Machine-learning estimates, not calculations

{"formula": "RuAl(110) bonded to C-terminated Ti3AlC(111) (antiperovskite type)", "xc": "surrogate r²SCAN+rVV10", "remark": "this method has passed no lab check, and failed one on pairs that react", "work of separation [J/m²]": 4.58}
{"formula": "C2/m HgCdO2(100) on Fddd Sc2Te3(001)", "xc": "surrogate r²SCAN+rVV10", "work of separation [J/m²]": 1.08}
{"formula": "cubic K2Se(110)/cubic Rb2Te(111) junction", "xc": "surrogate r²SCAN+rVV10", "work of separation [J/m²]": 0.29}
{"formula": "tetragonal KGa3(112)/trigonal BaZnO2(01-12) junction", "xc": "surrogate r²SCAN+rVV10", "work of separation [J/m²]": 0.86}
{"formula": "hexagonal Pd2Si(10-10)/bcc Nb(110) junction", "xc": "surrogate r²SCAN+rVV10", "work of separation [J/m²]": 4.04}
{"formula": "bct Pa(101)/orthorhombic Mo2C(101) junction", "xc": "surrogate r²SCAN+rVV10", "work of separation [J/m²]": 5.08}
{"formula": "I-42d CaGeN2(110) on R-3m GeSb2Te4(0001)", "xc": "surrogate r²SCAN+rVV10", "work of separation [J/m²]": 0.37}
{"formula": "tetragonal SnO(001)/orthorhombic Na2PtO2(001) junction", "xc": "surrogate r²SCAN+rVV10", "work of separation [J/m²]": 0.35}